Compound; Functional; Remark; Mass density [g/cm³]
glassy Si-Mg-Ba-O (cation ratio Si:Mg:Ba = 82:13:5); ML-r2SCAN+rVV10; a learned potential made the glass; 2.53
glassy hafnium niobium yttrium lanthanum oxide (Hf0.54Nb0.24Y0.13La0.09O2.01); ML-r2SCAN+rVV10; a learned potential made the glass; 7.41
glassy Ge-Sb-Te-Se (33 at.% Sb, 13 at.% Te and 8 at.% Se, balance Ge); ML-r2SCAN+rVV10; a learned potential made the glass; 5.61
glassy Al-Zr-Si-O (cation ratio Al:Zr:Si = 76:13:11); ML-r2SCAN+rVV10; a learned potential made the glass; 3.45